These calculated values have been blurred a little, so none is exact.

Question: For the (Sn_Ga + V_Ga) complex in β-Ga2O3 (No. 12) (remark: Sn_Ga–v_Ga can rearrange into a lower defect), what is the metastable transition level above valence band (-1/-2) in approximate hybrid DFT (HSE06)? Answer: 1.8 eV.
If approximate DFT (r2SCAN) is used for vacancy-mediated vanadium diffusion on the Mo sublattice in Mo, the resulting vacancy formation energy is about 2.89 eV.
The table lists the approximate DFT (r2SCAN) transition level above valence band (-3/-4) for Be on Ga's site next to a vacancy of Ga in beta-Ga2O3 (C2/m) (remark: Be_Ga–v_Ga(-4) may not be converged; Be_Ga–v_Ga can rearrange into a lower defect) as about 1.60 eV.
Note on the (Cd_Ga + V_P) complex in GaP (remark: v_P can rearrange into a lower defect): binding energy (positive if they attract) (between neutral defects) with approximate hybrid DFT (HSE06) is about 2.41 eV.
The table lists the approximate DFT (r2SCAN) lowest energy found relative to the nearest pair (charge +2, 5.68 Å apart) for the (As_Ge + P_Ge) complex in Ge as -0.53 eV.
For reference, the approximate hybrid DFT (HSE06) binding energy (positive if they attract) (between neutral defects) for Al on Zr's site next to interstitial H in monoclinic ZrO2 (P21/c) is about 4.85 eV.
This section concerns Tl in place of Ge or Si at the interface of Si0.5Ge0.5 on Si(001) (0.84×10¹⁴ per cm²) (remark: the alloy is an ordered stand-in), whose segregation energy (from the interior of Si) in approximate DFT (r2SCAN) is about -0.17 eV.
The predicted segregation energy at the deepest site for the Cr impurity in Ti at T = 450 K, using approximate DFT (r2SCAN), is -0.16 eV.
